Approximate values: calculated results with some random noise added.

Using approximate DFT-HSE06, we find that the association energy (neutral defects, positive = bound) for S on O's site next to a vacancy of O in β-Ga2O3 (C2/m) is 0.34 eV.
In the case of the H-La pair (Hᵢ–La_{Al}) in corundum (Al₂O₃), the association energy (neutral defects, positive = bound) from approximate DFT-HSE06 is about -0.3 eV.
Density functional theory with approximate DFT-HSE06 puts the association energy (neutral defects, positive = bound) for the S-Mg pair (S_{O}–Mg_{Si}) in α-quartz SiO₂ (remark: the host may rearrange around Mg_Si(0)) at about 4.27 eV.
Our approximate DFT-HSE06 estimate of the association energy (neutral defects, positive = bound) for the vacancy-vacancy pair (V_{Si}–V_{O}) in ZrSiO₄ (I4₁/amd, tetragonal) (remark: v_O–v_Si can rearrange into a lower defect; v_Si(0) can rearrange into a lower defect; the host may rearrange around v_Si(0); v_Si can rearrange into a lower defect) is about 5.78 eV.
Based on approximate DFT-HSE06, the association energy (neutral defects, positive = bound) for the vacancy-Be pair (V_{Al}–Be_{Al}) in AlN (remark: Be_Al–v_Al can rearrange into a lower defect; v_Al can rearrange into a lower defect) is estimated at 0.70 eV.
The entry for the Na-Mg pair (Naᵢ–Mg_{Si}) in α-quartz SiO₂ (P3₂21, trigonal) (remark: the host may rearrange around Mg_Si(0)) records the approximate DFT-HSE06 association energy (neutral defects, positive = bound) as about 6.75 eV.
The association energy (neutral defects, positive = bound) for the Se-Se pair (Se_{P}–Se_{P}) in InP, according to approximate DFT-HSE06, is -0.42 eV.
This section concerns the Zn-S pair (Zn_{Ga}–S_{As}) in CuAu-type In₀.₅Ga₀.₅As (ordered alloy), whose association energy (neutral defects, positive = bound) in approximate DFT-HSE06 is 0.70 eV.
